Properties predicted by machine learning for known or invented materials:

ML-r2SCAN with HSE06 band edges run on Pd₃P/In₂AsP(001) metal-semiconductor junction (remark: this method failed a lab check) finished: electron barrier height = 0.0 eV
ML-r²SCAN run on MgAu₈Al₂ in C2/m, neutral V_Mg, Mg-rich regime finished: E_f = 1.7 eV
ML-r2SCAN+rVV10 run on Cs₂CdBrCl₃ in P1, T = 300 K finished: isotopically pure lattice thermal conductivity = 0.3 W/mK
ML-r2SCAN, quasi-harmonic to first order run on Sc₃Zn₃Cu₂₃ in Cmcm finished: mean linear thermal expansion coefficient at room temperature from r2SCAN = 15 10⁻⁶/K
ML-r²SCAN run on Ba₂MnPd₃Te₃ in P1̄ finished: E_f = -1.0 eV atom⁻¹
ML-r²SCAN run on Li₈P₂Se₆S in Immm (remark: without LO-TO splitting) finished: highest optical phonon frequency at Γ = 505 1/cm
ML-r²SCAN run on Rb₃AgZn₂F₉ in P3̄m1 finished: E_f = -2.5 eV atom⁻¹
ML-BEEF-vdW, on RPBE's structures run on Sc₂MgAu₂ in P4/mbm, (310)-oriented surface finished: BEEF-vdW hydrogen adsorption energy E_ads = -0.7 eV
ML-r²SCAN run on ZrPt₄Al in I4/mmm finished: incompressibility = 221 GPa
ML-r²SCAN run on ZrPd₄Al in P3̄ finished: electron-phonon resistivity at 300 K = 23 μΩ·cm
ML-r2SCAN+D4 run on Bi₅O₇Cl in Ibca, (111)-oriented surface finished: IP = 5.5 eV
ML-r²SCAN run on amorphous W36Ni29P20B15 (remark: a learned potential made the glass; the modulus is about 15% above a fully relaxed glass's) finished: Young's modulus E = 191 GPa
ML-r2SCAN with hybrid band edges run on Sm₀.₆Ta₀.₄O₁.₉/molybdenum ditelluride monolayer heterojunction (remark: a learned potential made the glass; this method failed a lab check; 4f levels left out) finished: conduction band offset (Sm₀.₆Ta₀.₄O₁.₉ relative to MoTe₂) = 2.1 eV
ML-r²SCAN run on calcium/6H-SiC(0001) metal-semiconductor junction finished: interfacial energy γ = 1.1 J m-2
ML-r2SCAN+rVV10 run on melt-quenched amorphous GeTeS (atomic ratio Ge:Te:S = 26:42:32) (remark: a learned potential made the glass) finished: formation energy E_f = -0.1 eV atom⁻¹
ML-r2SCAN+rVV10 run on Sn(100) on YOF(0001) (rhombohedral oxyfluoride structure) (remark: this method failed a lab check) finished: ideal work of separation = 0.3 J m-2
ML-r²SCAN run on InC₂N₃ in Cc finished: ε_inf = 4.0
ML-r²SCAN run on Hf4Sc4Al2P5Pb2 in P-4m2 finished: rigidity modulus = 59 GPa
ML-r²SCAN run on Dy₂Ti₆GeO₁₆ in P4₂/mmc finished: E_f = -3.3 eV atom⁻¹
ML-r2SCAN+rVV10 run on molybdenum(111)/WSSe monolayer (S side down) junction finished: unrelaxed work of separation W_sep = 1.8 J m-2
ML-r²SCAN run on Sc₄SbSeBr₄ in P3̄m1 finished: Drude plasma energy ħΩ_p = 2.3 eV
ML-r2SCAN+rVV10 run on melt-quenched amorphous In₁₃.₂Sn₁₀.₅Ta₁₀.₂O₆₆.₂ (remark: a learned potential made the glass) finished: formation energy E_f = -2.2 eV atom⁻¹
ML-r2SCAN+rVV10 run on Mg₁₅ZnS₁₆ in P4̄2m, T = 300 K finished: isotopically pure lattice thermal conductivity = 18 W/mK
ML-r2SCAN+rVV10 run on Nb₂AlC(0001) [P6₃/mmc] on ruthenium(101̄0) [P6₃/mmc], lattice match 3 (remark: this method failed a lab check) finished: ideal work of separation = 5.9 J m-2
ML-r2SCAN+rVV10 run on ScAsS₃ in Pnma, T = 300 K finished: isotopically pure lattice thermal conductivity = 4 W/mK
ML-r2SCAN with HSE06's shift run on melt-quenched amorphous YSiAsS (atomic ratio Y:Si:As:S = 21:17:41:21) (remark: a learned potential made the glass; this method failed a lab check) finished: estimated Tauc gap energy E_T = 1.8 eV
ML-r²SCAN run on La3Ag2Ga2 in Amm2 finished: Drude plasma energy ħΩ_p = 2.5 eV
an ML model of a dielectric-dependent hybrid with spin–orbit coupling run on Sr₀.₅Ca₀.₅SnO₃/AgTaS₃ (substrate: BaSnO₃(001)) (remark: this method failed a lab check) finished: conduction-band offset (AgTaS₃ minus Sr₀.₅Ca₀.₅SnO₃) = -0.6 eV
ML-r2SCAN+rVV10 with HSE06 band edges run on P63/mmc Be(0001) on Fm-3m CdF2(111) (remark: this method failed a lab check) finished: electron barrier height = 0.3 eV
ML-r²SCAN run on LuB₃ in Pbam, (210)-oriented surface finished: surface formation energy = 1.9 J m-2
ML-r²SCAN run on Ru₂IrGa in Fm3̄m, (211)-oriented surface finished: WF = 4.7 eV
ML-r²SCAN run on Mg₅Fe₆Cu in Cmmm finished: E_f = 0.2 eV atom⁻¹